Surrogate-model predictions

## beta-gallium sesquioxide, pair made of H at an interstitial site and vanadium at an interstitial site
ML-estimated HSE06 hybrid DFT results
association energy ((H<sub>i</sub>-vanadium<sub>i</sub>)<sup>+</sup> from H<sub>i</sub><sup>+</sup> + vanadium<sub>i</sub><sup>0</sup>, isolated defects minus complex): 0.27 eV

## monoclinic hafnium(IV) oxide, As-Mg pair (As<sub>Hf</sub>–Mg<sub>Hf</sub>)
estimated HSE06 hybrid DFT results
association energy (E<sub>F</sub> at midgap, isolated defects minus complex): 0.8 eV

## monoclinic zirconium(IV) oxide in P2<sub>1</sub>/c, Ta-Ta pair (Ta<sub>Zr</sub>–Ta<sub>Zr</sub>)
ML-HSE06 hybrid DFT results
association energy ((Ta<sub>Zr</sub>-Ta<sub>Zr</sub>)<sup>-</sup> from Ta<sub>Zr</sub><sup>0</sup> + Ta<sub>Zr</sub><sup>0</sup> + e⁻, isolated defects minus complex): 0.18 eV